# Estimates from a network trained on simulations for possibly hypothetical materials

Compound & Symmetry & Method & Result \\
\hline
CaBi$_2$S$_4$ & C2/m & ML-r2SCAN + spin-orbit coupling & hole-band spin splitting 0.00 meV \\
K$_2$TiIn$_2$S$_2$I$_2$Cl$_6$ & C2 & ML-r2SCAN+rVV10 & predicted direct band gap 1.58 eV \\